Output of a DFT surrogate for possibly hypothetical materials:

- VScSi in P$\bar{6}$2m, (10$\bar{1}$0) surface plane: ML-RPBE adsorption energy of N by RPBE -2.31 eV
- dipotassium sodium aluminum hexafluoride (K$_2$NaAlF$_6$) in Fm$\bar{3}$m, (110) surface plane: ML-r²SCAN adsorption energy of O by r2SCAN 2.61 eV
- Co3Pt4Ga in Pmmm, (001) surface: an ML model of the study of adsorption in HSE06+D4 (starting from r2SCAN's structures) adsorption energy of COOH by HSE06+D4 -1.04 eV
- SnBi in R-3m, (0001) surface: ML-RPBE adsorption energy of H by RPBE 0.68 eV
- Cu3Te4 in C2/m, (100) surface: ML-RPBE adsorption energy of H by RPBE 0.50 eV
- Al$_{11}$Pd$_4$ in Pmmm, (110) surface plane: ML-r²SCAN adsorption energy of O by r2SCAN -2.22 eV
- MnGe$_{13}$Si$_{17}$P in Pm, (001) surface plane: an ML model of the study of adsorption in HSE06+D4 (starting from r2SCAN's structures) adsorption energy of H by HSE06+D4 -0.71 eV
- Ti$_3$HgB$_2$ in P6$_3$/mmc, (10$\bar{1}$0) surface plane: an ML model of the study of adsorption in HSE06 (starting from r2SCAN's structures) adsorption energy of OH by HSE06 -2.26 eV
- AlCoFe$_2$Ti$_2$ in P3m1, (10$\bar{1}$0) surface plane: an ML model of the study of adsorption in HSE06 (starting from r2SCAN's structures) adsorption energy of CO by HSE06 -2.76 eV
- Al$_3$AgMg in P2$_1$/m, (20$\bar{1}$) surface plane: an ML model of the study of adsorption in HSE06 (starting from r2SCAN's structures) adsorption energy of C by HSE06 2.94 eV
- Zr$_5$Pd$_2$Ni$_4$ in I4/mmm, (001) surface plane: ML-RPBE adsorption energy of H by RPBE -0.44 eV
- Co$_2$HfSi$_2$ in I4/mmm, (101) surface plane: ML-RPBE adsorption energy of CH3 by RPBE 0.20 eV
- SnZrGe in P2$_1$/m, (10$\bar{2}$) surface plane: ML-RPBE adsorption energy of S by RPBE -1.25 eV
- NbTaO$_4$ in P2$_1$/c, (20$\bar{1}$) surface plane: ML-r²SCAN adsorption energy of H2O by r2SCAN -1.19 eV
- ZnPdCa$_2$ in P4/mmm, (102) surface plane: ML-r²SCAN adsorption energy of OH by r2SCAN -2.06 eV
- LaGe3 in Pm-3m, (310) surface: ML-r²SCAN adsorption energy of CO by r2SCAN -0.74 eV
- AgNa$_4$ in I4$_1$/a, (001) surface plane: ML-r²SCAN adsorption energy of N by r2SCAN 0.60 eV
- Ti2B3 in Cmcm, (131) surface: an ML model of the study of adsorption in HSE06+D4 (starting from r2SCAN's structures) adsorption energy of F by HSE06+D4 -2.34 eV
- Hf$_2$W$_3$N$_2$ in P$\bar{6}$m2, (0001) surface plane: an ML model of the study of adsorption in HSE06+D4 (starting from r2SCAN's structures) adsorption energy of CO by HSE06+D4 -2.75 eV
- Sr3Ag3Au8 in Immm, (112) surface: ML-RPBE adsorption energy of OH by RPBE -0.52 eV
- C$_6$H$_{16}$O$_4$SSn in P$\bar{1}$, (100) surface plane: ML-RPBE adsorption energy of N by RPBE 2.26 eV
- ScHf in Pmmn, (101) surface: ML-r²SCAN adsorption energy of O by r2SCAN -3.88 eV
- CuNbSi in P$\bar{6}$2m, (21$\bar{3}$0) surface plane: ML-RPBE adsorption energy of C by RPBE 1.67 eV
- Be$_4$Pd$_5$P in R$\bar{3}$m, (10$\bar{1}$7) surface plane: ML-r²SCAN adsorption energy of H by r2SCAN -0.44 eV